1. intermetallic Sm2In3Sn3 [Pmmm]: ML-r2SCAN+rVV10 bulk modulus 64 GPa
2. CsCr3O5 [C2/m]: ML-DFT-r2SCAN bulk modulus 128 GPa
3. La2AgAuGe2 [P-6m2]: ML-DFT-r2SCAN bulk modulus 80 GPa
4. W2AsMn [Fm-3m]: ML-DFT-PBEsol bulk modulus 263 GPa